Crystal; Space group; Functional; Result
Ge₀.₉₆₈₇₅Si₀.₀₃₁₂₅–Ge heterointerface, (001) orientation, at the in-plane lattice constant of Si; -; ML-HSE06 + SOC; predicted band gap Eg of Ge 0.465 eV
Mn1 Mo2 O8; P1̄; ML-r2SCAN+U+rVV10; largest sphere-integrated spin magnetisation 2.54 μ_B
P42/mbc SeO2(100) on F-43m GaAs(111)B; -; ML-r2SCAN+rVV10; shortest distance across the interface 1.90 angstrom
K5HgTe2H3Se9; I-4; ML-r2SCAN+rVV10; predicted lowest direct bandgap including spin-orbit interaction 1.58 eV